ML-r2SCAN, quasi-harmonic to first order predicts that Cu2 Y1 Zn1 (Fm3̄m, #225) has a mean linear thermal expansion at 300 K by r2SCAN of 20 10⁻⁶/K.
ML-HSE06 on a learned potential's paths gives S migration by the interstitial mechanism in Tl3NbS4 (Pnma) (path: the easiest) a migration barrier of 0.5 eV.
ML-HSE06 + spin-orbit coupling gives GaAs/AlAs0.5625P0.4375 on Ge(001) (remark: this method failed a lab check) a hole barrier from the first layer into the second of 0.7 eV.
ML-r2SCAN+rVV10 gives an iron (110) coating on SrVO₃ (110) (cubic perovskite structure) (remark: this method failed a lab check) a work of separation of 2.0 J/m².